1. monoclinic potassium iodide K₇I₈ [No. 12]: ML-r2SCAN+D4 (remark: without LO-TO splitting) top optical phonon 140 cm-1
2. KNb0.75Sb0.25O3/KTaO3 on PbTiO3(001): an ML model of a dielectric-dependent hybrid with spin–orbit coupling (remark: this method failed a lab check) electron barrier from the first layer into the second 0.6 eV